Within ML-r2SCAN meta-GGA, the neutral point defect Va_Cu in ZnCuSn2 [Cm] (Cu-rich limit) is found to have a unrelaxed formation energy of 0.55 eV.
The neutral point defect Va_Rh in TaRh7 [P-6m2] (Rh-rich limit) was studied in ML-r2SCAN meta-GGA, where its unrelaxed formation energy equals 1.98 eV.
Within ML-r2SCAN+rVV10, a neutral Te vacancy in As8Te9 [R-3m] (Te-rich) is found to have a unrelaxed formation energy of 1.42 eV.
A neutral Sr vacancy in SrZnOS [Cmcm] (Sr-rich) was studied in ML-r2SCAN meta-GGA, where its unrelaxed formation energy equals 8.2 eV.